Properties predicted by machine learning for known or invented materials (not simulated directly).

compound, functional, remark, zero-frequency dielectric constant
amorphous Sn60Si16Al13Sb11 oxide, ML-r2SCAN, a learned potential made the glass, 12.1
"a-Te–La–Al–O (23 at.% Te, 8.5 at.% La, 3.9 at.% Al and 64.6 at.% O)", ML-r2SCAN, a learned potential made the glass, 17.5
"a-Zr–Hf–Al–O–N (15.8 at.% Zr, 12.6 at.% Hf, 6.7 at.% Al, 61 at.% O and 3.9 at.% N)", ML-r2SCAN, a learned potential made the glass, 20.1
"a-Hf–Si–Al–Zr–O (18.2 at.% Hf, 8.6 at.% Si, 5.8 at.% Al, 1.7 at.% Zr and 65.7 at.% O)", ML-r2SCAN, a learned potential made the glass, 12.6